These calculated values have been blurred a little, so none is exact.

Question: For a defect pair of C incorporated on the O sublattice and Ta incorporated on the Hf sublattice in ordered Hf0.5Zr0.5O2 (Pc, no. 7, atomically ordered alloy) (remark: the host may rearrange around C_O–Ta_Hf(+7); C_O–Ta_Hf(+7) may not be converged), what is the (3+/7+) CTL above the VBM in approximate r2SCAN? Answer: 1.43 eV.
Modelling tellurium occupying the arsenic site at the boundary between the AlAs layer and the underlying GaAs(001) (1.56 × 10¹⁴ atoms per square centimeter) with approximate HSE06, one finds that the segregation energy from bulk AlAs is 0.11 eV.
The short answer is that the approximate r2SCAN peak energy of the highest guest-atom jump for vacancy-assisted diffusion of substitutional Mg on Zr sites in zirconia (ZrO2) (P21/c, no. 14, monoclinic, -6 charge state) (remark: The guest and the vacancy have formal charges of one sign, so they may repel, and be kept together only by the definition) is 1.92 eV.
The predicted segregation energy from bulk Si0.5Ge0.5 for Sn in place of Ge or Si at the interface of Si0.5Ge0.5 on Ge(001) (1.55×10¹⁴ per cm²) (remark: the alloy is an ordered stand-in), using approximate r2SCAN, is -0.12 eV.
For reference, the approximate dielectric-dependent hybrid+SOC VBO (first layer − the second layer) for β-Al0.25Ga1.75O3/β-Al0.5In0.25Ga1.25O3 on β-Al0.5In0.25Ga1.25O3(−201) (remark: this method failed a lab check: barrier for holes) is about -0.21 eV.
We consider interstitial H next to interstitial O in InGaZnO4 (P2/m, an ordered alloy), for which the approximate PBE0 (1-/1+) CTL above the VBM is about 2.52 eV.
For 1L-MoSSe/1L-antimonene (remark: this method failed a lab check: barrier for holes), the VBO (bottom layer − the top layer) expected from approximate r2SCAN+rVV10 with HSE06 band edges is about 0.7 eV.
If approximate HSE06+SOC is used for the interface of InGaAs (In fraction 0.1875) with GaAsSb (Sb fraction 0.1875), strained to GaAs (001), the resulting CBO (second layer − the first layer) is 0.28 eV.
